Predictions of a model fitted to DFT for real and hypothetical materials (not simulated directly).

When the (0001) surface of AgBiSe2 (P-3m1) is calculated with ML-r2SCAN+rVV10, the valence band maximum below the vacuum level is 5.15 eV.
We ran ML-r²SCAN on a (0001)-oriented surface of Ca4 Ge1 S3 Se2 (R3̄m) and found that its valence band maximum below the vacuum level is 5.82 eV.
When a (210)-oriented surface of Co1 Sc1 Te1 (F4̄3m) is calculated with ML-r²SCAN, the valence band maximum below the vacuum level is 3.61 eV.
We ran ML-r²SCAN on the (102) surface of Ga8P3C3N9 (I-42d) and found that its valence band maximum below the vacuum level is 5.42 eV.
When a (010)-oriented surface of As1 Cd1 Ga1 S1 (Pmm2) is calculated with ML-r²SCAN, the valence band maximum below the vacuum level is 5.11 eV.
We ran ML-r²SCAN on a (011̄1)-oriented surface of Fe3 O8 Re1 (P3̄m1) and found that its valence band maximum below the vacuum level is 6.68 eV.
When a (0001)-oriented surface of Ca1 K2 S2 (P3̄m1) is calculated with ML-r²SCAN, the valence band maximum below the vacuum level is 2.46 eV.
We ran ML-r²SCAN on the (010) surface of PbZn2O3 (Immm) and found that its valence band maximum below the vacuum level is 4.93 eV.
We ran ML-r²SCAN on a (010)-oriented surface of Al1 N5 Sr3 W1 (P2₁) and found that its valence band maximum below the vacuum level is 2.48 eV.
When the (10-11) surface of LiNaO2 (P63/mmc) is calculated with ML-r²SCAN, the valence band maximum below the vacuum level is 2.88 eV.
We ran ML-r²SCAN on the (110) surface of InB3O6 (C2/c) and found that its valence band maximum below the vacuum level is 7.67 eV.
When a (100)-oriented surface of B2 O5 P1 (C2/c) is calculated with ML-r²SCAN, the valence band maximum below the vacuum level is 7.28 eV.
When a (102̄)-oriented surface of scandium disilicate (P1̄) is calculated with ML-r²SCAN, the valence band maximum below the vacuum level is 7.38 eV.
We ran ML-r2SCAN+U on a (001)-oriented surface of Hf3 O12 Sn1 Sr4 (P1̄) and found that its valence band maximum below the vacuum level is 5.05 eV.
When a (221)-oriented surface of Cl1 I4 K1 Sn2 (Cmcm) is calculated with ML-r2SCAN+D4, the valence band maximum below the vacuum level is 5.75 eV.
When a (0001)-oriented surface of Al1 Cs1 Mg2 Te4 (P3₁21) is calculated with ML-r²SCAN, the valence band maximum below the vacuum level is 3.99 eV.
When the (11-20) surface of RaGe4O9 (P-6c2) is calculated with ML-r²SCAN, the valence band maximum below the vacuum level is 6.95 eV.
We ran ML-r²SCAN on a (112̄0)-oriented surface of Al1 Ga1 P2 (R3m) and found that its valence band maximum below the vacuum level is 5.76 eV.
When a (011̄2)-oriented surface of Bi2 S6 Sr5 Te2 (P3̄m1) is calculated with ML-r2SCAN+rVV10, the valence band maximum below the vacuum level is 4.49 eV.
When a (001)-oriented surface of Ac1 Ir1 Se3 (Pnma) is calculated with ML-r²SCAN, the valence band maximum below the vacuum level is 4.73 eV.
When a (110)-oriented surface of Dy2 O5 Sn1 (Pnnm) is calculated with ML-r²SCAN (remark: 4f levels left out), the valence band maximum below the vacuum level is 6.24 eV.
When the (110) surface of Mg3Nb2O8 (C2/c) is calculated with ML-r2SCAN+rVV10, the valence band maximum below the vacuum level is 7.18 eV.
When a (311̄)-oriented surface of H2 Hf1 S5 Sr2 (C2/m) is calculated with ML-r2SCAN+rVV10, the valence band maximum below the vacuum level is 5.39 eV.
When the (010) surface of HfSi11N16 (Pm) is calculated with ML-r²SCAN, the valence band maximum below the vacuum level is 5.42 eV.
We ran ML-r²SCAN on a (100)-oriented surface of Ge1 Np2 S3 (Cmc2₁) and found that its valence band maximum below the vacuum level is 4.50 eV.
We ran ML-r²SCAN on a (101̄0)-oriented surface of Br1 F2 Nd1 (P3̄) (remark: 4f levels left out) and found that its valence band maximum below the vacuum level is 7.54 eV.
We ran ML-r²SCAN on a (112̄0)-oriented surface of zinc oxide (P6₃mc) and found that its valence band maximum below the vacuum level is 6.07 eV.
When a (0001)-oriented surface of ilmenite-type potassium metaantimonate is calculated with ML-r²SCAN, the valence band maximum below the vacuum level is 4.09 eV.
We ran ML-r2SCAN+rVV10 on a (001)-oriented surface of As2 O7 Rb1 Y1 (P2₁/c) and found that its valence band maximum below the vacuum level is 6.84 eV.
When a (112̄2)-oriented surface of Al1 Cs1 Se1 Te1 (P3̄1m) is calculated with ML-r²SCAN, the valence band maximum below the vacuum level is 4.49 eV.
When a (010)-oriented surface of Al2 Ba1 O6 Te1 (C2/c) is calculated with ML-r²SCAN, the valence band maximum below the vacuum level is 5.51 eV.
We ran ML-r2SCAN+rVV10 on the (103) surface of Al4SnAs2S (I-42m) and found that its valence band maximum below the vacuum level is 5.17 eV.